# Predictions of a model fitted to DFT for possibly hypothetical materials

1. Cd₂SeTe (001)/Zr₂Ni interface: ML-r2SCAN with HSE06 band edges (remark: this method failed a lab check) n-type SBH -0.05 eV